Values estimated by a neural network

FeCu (space group P63/mmc) was studied in ML-r²SCAN (remark: without LO-TO splitting), where its highest optical phonon frequency at Γ equals 283 cm-1. A dilute Rh solute in Ir (space group Fm-3m) was studied in ML-r²SCAN, where its heat of solution with respect to the pure elemental solute equals -0.09 eV. Within ML-r2SCAN, quasi-harmonic to first order, Y3AlC (space group Pm-3m) is found to have a direction-averaged linear expansion coefficient αL(300 K) computed with the r2SCAN functional of 7.4 10⁻⁶/K. Within an ML model of the study of adsorption in HSE06 (starting from r2SCAN's structures), a (1 0 1)-oriented surface of tetragonal CrNi (space group P4/mmm, tetragonal) is found to have an adsorption energy E_ads of CO calculated with the HSE06 hybrid functional of -2.04 eV. Pd (001) in contact with Li-terminated γ-LiAlO2-type LiAlO₂ (101) was studied in ML-r2SCAN+rVV10 with HSE06 band edges, where its n-type Schottky barrier equals 3.20 eV. Within ML-r2SCAN+U+rVV10, triclinic Lu₂Bi₂Te₂O₉Cl₂ (space group P1, triclinic) (temp. 300 K) is found to have a lattice thermal conductivity κ_pure of isotopically pure material of 1.45 W/(m K). tetragonal RuZnAs (space group P4/nmm, tetragonal) was studied in ML-r²SCAN, where its formation energy equals -0.16 eV per atom. triclinic CaGe₂B₂O₈ (space group P-1, triclinic) was studied in ML-HSE, where its ε∞ equals 3.09. Within ML-r²SCAN, Zr5ScTl2C4 (space group P1) is found to have a compression modulus of 136 GPa. Within ML-r2SCAN with HSE06 band edges, Br(S) in orthorhombic AgPS (space group Pnma, orthorhombic) (remark: further charges may be stable) is found to have a (0/-) CTL above the VBM of 0.56 eV. The Ca_Be + Be_Ca antisite pair in hexagonal CaBe₅P₄ (space group P6₃mc, hexagonal) (charge: 0) was studied in ML-r²SCAN, where its formation energy of a pair of neighbouring anti-site defects equals 3.08 eV. Ge₀.₂₅Si₀.₇₅/Hg₀.₃₁₂₅Zn₀.₆₈₇₅S₀.₇₅Te₀.₂₅ on a (001) Si₀.₁₈₇₅Ge₀.₈₁₂₅ substrate was studied in ML-HSE06 + spin-orbit coupling (remark: this method failed a lab check), where its valence band offset of the first layer with respect to the second layer equals 0.47 eV. A (0 0 1)-oriented surface of monoclinic ZnCr₂O₆(OH)₂ (space group P2₁/c, monoclinic) was studied in ML-r2SCAN+U+rVV10, where its surface energy per unit area equals 0.31 J/m^2. Within an ML model of a dielectric-dependent hybrid + spin-orbit coupling, β-Al₁.₅In₀.₂₅Ga₀.₂₅O₃/β-Al₀.₇₅In₀.₅Ga₀.₇₅O₃ on a (001) β-Ga₂O₃ substrate (remark: this method failed a lab check) is found to have a valence band offset of the first layer with respect to the second layer of -0.41 eV. AuN2F2 (space group C2/m) was studied in ML-HSE, where its predicted E_gap equals 3.04 eV. Within ML-r²SCAN, SrMgCo (space group R3) is found to have an intrinsic resistivity at 300 K of 64 μΩ cm. Neutral V(Nd) in hexagonal NdNi₂Mg₃ (space group P6/mmm, hexagonal) (Nd-rich) was studied in ML-r²SCAN, where its formation enthalpy equals 3.07 eV. Within ML-r²SCAN, tetragonal DyCaC (space group P4₂/mmc, tetragonal) is found to have a G-modulus of 33.3 GPa. amorphous Te₇₂Se₁₅W₁₃ was studied in ML-r2SCAN+rVV10 (remark: a learned potential made the glass), where its mass per unit volume equals 5.85 g/cc. Within an ML model of a learned potential, amorphous Si79Ti13Sc8 oxide is found to have a density (d) of 2.33 g/cc. HfZr2Al4Si4 (space group Amm2) was studied in ML-r²SCAN, where its plasma energy equals 3.61 eV. Within ML-r²SCAN, a (5 1 -1)-oriented surface of monoclinic AgCuF₆ (space group C2, monoclinic) is found to have a surface energy per unit area of 0.51 J/m^2. the P3m1 CuScS₂ (11-20)/P6₃/mmc MoS₂ (0001) heterointerface was studied in ML-r2SCAN+rVV10 with HSE06 band edges, where its valence band offset of the film with respect to the substrate equals 0.47 eV. monoclinic VCrC (space group P2₁/c, monoclinic) was studied in ML-r²SCAN, where its plasma energy equals 2.07 eV. Within ML-r²SCAN, rhombohedral ScV₂Mn₉ (space group R-3m, rhombohedral) is found to have a plasma energy of 1.57 eV. Within ML-r²SCAN, monoclinic CoSnGe (space group Pc, monoclinic) is found to have a predicted E_gap of 0.00 eV. RhSn₂/AlGaN₂ (10-10) was studied in ML-r²SCAN, where its interfacial energy σ equals 1.91 J/m^2. In0.6875Ga0.3125P/In0.25Ga0.75Sb on InAs0.5P0.5(001) was studied in ML-HSE06 + spin-orbit coupling (remark: this method failed a lab check), where its valence band offset of the first layer with respect to the second layer equals -1.03 eV. Within ML-r2SCAN+rVV10, the IrTe₂–single-layer ZrS₃ interface is found to have a rigid work of separation of 0.28 J/m^2. Within ML-r2SCAN+rVV10, monoclinic N₁₄H₁₀KO₄ (space group P2₁/c, monoclinic) is found to have a mh of 18.6 m0. Within ML-r2SCAN+rVV10, a (10-11)-oriented surface of trigonal Sr₂SiS₄ (space group P3m1, trigonal) is found to have an ionization energy of 4.98 eV. tetragonal Ti₂Ni₃Ga (space group P4/mmm, tetragonal) was studied in ML-r²SCAN, where its formation energy equals -0.42 eV per atom.